Surrogate-model predictions (not first-principles results):

compound & symmetry & method & remark & result \\
\hline
crystalline HfNbN$_2$–a-HfO$_2$ interface, interfacial oxygen 4.5 nm⁻² & - & ML-r2SCAN & a learned potential made the glass; this method failed a lab check & effective metal work function 4.42 eV \\
CdIn$_2$S$_2$Se$_2$ & P$\bar{4}$2m & ML-r2SCAN+rVV10 & - & shear modulus 16.5 GPa \\